Surrogate-model predictions for materials that may not exist (not first-principles results):

Formula  Functional  Remark  Schottky barrier Φp [eV]
tetragonal Ti₄O₅(101)/orthorhombic Sr₂PdO₃(001) interface  ML-r2SCAN+rVV10 with HSE06 band edges  this method failed a lab check  1.5
C2/m Ni3Sn4(001) on I4/mmm SnF4(001)  ML-r2SCAN+rVV10 with HSE06 band edges  this method failed a lab check  5.5
Fm-3m LaSe(100) on C2/c Y2SiO5(20-1)  ML-r2SCAN+rVV10 with HSE06 band edges  this method failed a lab check  5.3
Fm-3m Ir(100) on I4mm Pb2ZrTiO6(110) [perovskite (100)]  ML-r2SCAN+rVV10 with HSE06 band edges  this method failed a lab check  2.0
Pm-3m VTc(110) on Pnma SrZnO2(001)  ML-r2SCAN+rVV10 with HSE06 band edges  this method failed a lab check  3.4
cubic HfN(100)/trigonal La₂O₂S(01-11) interface  ML-r2SCAN+rVV10 with HSE06 band edges  this method failed a lab check  3.6
P63/mmc Cd(0001) on I-42d ZnSiAs2(101)  ML-r2SCAN+rVV10 with HSE06 band edges  this method failed a lab check  0.6
P63/mmc Ti(0001) on Fm-3m Mg2Ge(111)  ML-r2SCAN+rVV10 with HSE06 band edges  this method failed a lab check  0.5
hexagonal NbGe₂(0001)/trigonal BaMg₂Sb₂(10-11) interface  ML-r2SCAN+rVV10 with HSE06 band edges  this method failed a lab check  0.7
cubic Pd(100)/cubic Rb₂PtCl₆(100) interface  ML-r2SCAN+rVV10 with HSE06 band edges  this method failed a lab check  2.4
P63/mmc Mg(0001) on Fm-3m BaF2(111)  ML-r2SCAN+rVV10 with HSE06 band edges  this method failed a lab check  6.8
cubic NbN(100)/rhombohedral Ag₃AsSe₃(11-20) interface  ML-r2SCAN+rVV10 with HSE06 band edges  this method failed a lab check  0.7
I41md NbP(001) on Pnma BaBr2(100), fit 2  ML-r2SCAN+rVV10 with HSE06 band edges  this method failed a lab check  3.7
cubic Ta₃Al₂C(110)/cubic BP(111)B interface  ML-r2SCAN+rVV10 with HSE06 band edges  this method failed a lab check  0.9
cubic TaN(100)/cubic AlP(110) interface  ML-r2SCAN+rVV10 with HSE06 band edges  this method failed a lab check  1.4
orthorhombic VB(010)/hexagonal InGaO₃(0001) interface  ML-r2SCAN+rVV10 with HSE06 band edges  this method failed a lab check  3.4
Fm-3m CoSi2(111) on I-42m Cu2CdGeTe4(001)  ML-r2SCAN+rVV10 with HSE06 band edges  this method failed a lab check  0.3
tetragonal MoSi₂(101)/rhombohedral Ga₂O₃(01-12) interface, coincidence cell 2  ML-r2SCAN+rVV10 with HSE06 band edges  this method failed a lab check  4.0
tetragonal Nb₅Si₃(110)/trigonal SiO₂(01-11) interface, coincidence cell 2  ML-r2SCAN+rVV10 with HSE06 band edges  this method failed a lab check  5.1
tetragonal Pt₂Si(100)/orthorhombic Sb₂Se₃(100) interface  ML-r2SCAN+rVV10 with HSE06 band edges  this method failed a lab check  0.8
P3121 IrGe4(0001) on Fm-3m HfO2(110)  ML-r2SCAN+rVV10 with HSE06 band edges  this method failed a lab check  3.7
P63/mmc C(0001) on Pmc21 InGaN2(010) [wurtzite (10-10)]  ML-r2SCAN+rVV10 with HSE06 band edges  this method failed a lab check  1.0
hexagonal Ru(0001)/orthorhombic YF₃(101) interface  ML-r2SCAN+rVV10 with HSE06 band edges  this method failed a lab check  6.5
Fm-3m TiN(100) on Cmc21 SrBi2Ta2O9(100)  ML-r2SCAN+rVV10 with HSE06 band edges  this method failed a lab check  3.1